formula & symmetry & case & method & ionization energy [eV] \\
\hline
C6H6AgNO2 & P21/c & (100) surface, from the bulk band edges & ML-r2SCAN+rVV10 & 5.02 \\
hexagonal beryllium carbide (Be2C) & P63/mmc & (10-12)-oriented surface, from the bulk band edges & ML-DFT-r2SCAN & 4.33 \\